1. Sc3Ti12MnC16 (space group Im-3m): ML-r2SCAN meta-GGA bulk modulus K 234 GPa
2. La3Ac3Te4S4 (space group P3): ML-r²SCAN+rVV10 bulk modulus K 59 GPa
3. Ca3Sb6Mo2Ru (space group P3121): ML-r2SCAN meta-GGA bulk modulus K 71 GPa
4. C18H12Cl2N2O4 (space group P-1): ML-r2SCAN meta-GGA bulk modulus K 13 GPa
5. CaTm4C2S2I2 (space group P-3m1): ML-r²SCAN+rVV10 bulk modulus K 55 GPa
6. Cs2In2As2I (space group Immm): ML-r²SCAN+rVV10 bulk modulus K 19 GPa
7. HPd2F9 (space group P321): ML-r2SCAN meta-GGA bulk modulus K 32 GPa
8. Bi8Zr6N7O (space group P-43m): ML-r2SCAN meta-GGA bulk modulus K 64 GPa
9. HfIn31O32 (space group I4mm): ML-r2SCAN meta-GGA bulk modulus K 85 GPa
10. W6Ru2InTa24 (space group C2/m): ML-r2SCAN meta-GGA bulk modulus K 227 GPa
11. GaCo2Ho2 (space group Immm): ML-r2SCAN meta-GGA bulk modulus K 92 GPa
12. Au4VHf (space group P4/mmm): ML-r2SCAN meta-GGA bulk modulus K 153 GPa
13. Cu16Sr7LiO24 (space group Pmm2): ML-r2SCAN meta-GGA bulk modulus K 109 GPa
14. CuMgYP2 (space group P3m1): ML-r2SCAN meta-GGA bulk modulus K 87 GPa
15. Pt2Mn3Ti3Mg2O16 (space group P-1): ML-r2SCAN meta-GGA bulk modulus K 158 GPa
16. NdCu4Au (space group F-43m): ML-r2SCAN meta-GGA bulk modulus K 122 GPa